Approximate values: calculated results with some random noise added.

Q: What is the approximate r2SCAN+rVV10 unrelaxed work of separation for ML SnSe2 contacted by NiSi2(110)? A: 0.4 J/m².
When monolayer PtSe2 on Sb(0001) is treated with approximate r2SCAN+rVV10, the unrelaxed work of separation is about 0.1 J/m².
[approximate r²SCAN] The unrelaxed work of separation for Re3Fe deposited on a-Al2O3 (remark: a learned potential made the glass) is about 2.58 J/m².
Going by approximate r2SCAN+rVV10, the unrelaxed work of separation for monolayer HfS2 on TaC(100) should be 1.3 J/m².
With the approximate r2SCAN+rVV10 functional, the unrelaxed work of separation for monolayer WSe2 on Sn(101) works out to about 0.3 J/m².
Density functional theory with approximate r²SCAN puts the unrelaxed work of separation for W3Ni deposited on a-ZrO2 (remark: a learned potential made the glass) at 2.59 J/m².
Approximate r²SCAN unrelaxed work of separation for crystalline Re deposited on a-Al2O3, with 4.5 interfacial O atoms per nm² (remark: a learned potential made the glass): 1.44 J/m².
Result for crystalline TiC deposited on a-Al2O3 (remark: a learned potential made the glass), approximate r²SCAN level, unrelaxed work of separation: 0.56 J/m².
If you need the unrelaxed work of separation for crystalline Ni3Ti on amorphous HfO2 (remark: a learned potential made the glass), approximate r²SCAN gives about 3.2 J/m².
Approximate r²SCAN puts the unrelaxed work of separation for crystalline TaTi deposited on a-Al2O3, with 4.5 interfacial O atoms per nm² (remark: a learned potential made the glass) at about 2.5 J/m².
System: Hf3Al deposited on a-Al2O3 (remark: a learned potential made the glass); functional: approximate r²SCAN; unrelaxed work of separation: 2.9 J/m².
If approximate r²SCAN is used for Cu3Os deposited on a-Al2O3 (remark: a learned potential made the glass), the resulting unrelaxed work of separation is 1.46 J/m².
We consider ML TiS3 contacted by Os(0001) (remark: the sheet didn't stay whole), for which the approximate r2SCAN+rVV10 unrelaxed work of separation is 3.1 J/m².
Our approximate r²SCAN estimate of the unrelaxed work of separation for W3Tl deposited on a-SiO2 (remark: a learned potential made the glass) is about 0.01 J/m².
Note on largely disordered PdZr deposited on a-ZrO2, with 7 interfacial O atoms per nm² (remark: a learned potential made the glass): unrelaxed work of separation with approximate r²SCAN is about 3.87 J/m².
